Approximate values from a learned model.

Ca2HoSbO6 in P21/c by ML-r²SCANh -> low-frequency dielectric constant 17.3
RuAsSe in P21/c by ML-r²SCAN and r²SCAN+rVV10 -> low-frequency dielectric constant 26.1
Bi2CoFeO6 in R3 by ML-DFT (r2SCAN) -> low-frequency dielectric constant 42.3
Sm3ONSe2 in C2/m by ML-r²SCAN and HSE06 -> low-frequency dielectric constant 15.7
Cd3Sn2Te3P6 in I-43m by ML-DFT (r2SCAN) -> low-frequency dielectric constant 16.0
CrPaO4 in P-1 by ML-HSEsol -> low-frequency dielectric constant 19.5
RbZnF3 in P63/mmc by ML-DFT (r2SCAN) -> low-frequency dielectric constant 7.5
ZnSn7Nb8O28 in C2 by ML-DFT (r2SCAN) -> low-frequency dielectric constant 44.5
Bi2NiSnO6 in P21/c by ML-r²SCAN+U, with HSE06's ε∞ -> low-frequency dielectric constant 46.4
MgZnTe2 in I-42d by ML-r²SCANh -> low-frequency dielectric constant 8.4
Ca2ZnAs2 in Cmc21 by ML-DFT (r2SCAN) -> low-frequency dielectric constant 16.8
Pr2GaScO6 in R-3 by ML-DFT (r2SCAN) -> low-frequency dielectric constant 30.1
Cs2Li2NpS4 in C2/m by ML-r²SCAN and r²SCAN+rVV10 -> low-frequency dielectric constant 9.6
ordered MgHf0.5Zr0.5N2 in R-3m by ML-DFT (r2SCAN) -> low-frequency dielectric constant 51.6
AgNiIn2S4 in I-4 by ML-DFT (r2SCAN) -> low-frequency dielectric constant 11.7
NaEuP4O12 in P21/c by ML-r²SCAN and HSE06 -> low-frequency dielectric constant 6.43
ordered In0.75Al1.25O3 in Ia-3d by ML-PBE0 -> low-frequency dielectric constant 13.7
Mo2WSe4S2 in R3m by ML-r²SCAN and r²SCAN+rVV10 -> low-frequency dielectric constant 12.0
Ba3Zn6Si4TeO20 in C2/m by ML-r²SCAN and HSE06 -> low-frequency dielectric constant 11.1
Cs4TeMo3O14 in Cm by ML-r²SCAN+U and HSE06 -> low-frequency dielectric constant 10.0
BaNb4O11 in P6/mmm by ML-DFT (r2SCAN) -> low-frequency dielectric constant 149
Ho3RhO6 in R-3 by ML-r²SCANh -> low-frequency dielectric constant 11.8
AgBiTe2 in R3m by ML-DFT (r2SCAN) -> low-frequency dielectric constant 63.8
C24H32N2NiO10 in P-1 by ML-DFT (r2SCAN) -> low-frequency dielectric constant 4.12